ML estimates for possibly hypothetical materials:

Within ML-r2SCAN+rVV10 with HSE06 band edges, single-layer MoS₂ supported on V (110) (remark: this method failed a lab check) is found to have a Schottky barrier height for electrons of 0.90 eV.
Within ML-r2SCAN+rVV10 with HSE06 band edges, monolayer MoS2 on PtTe (remark: this method failed a lab check) is found to have a Schottky barrier height for electrons of 0.74 eV.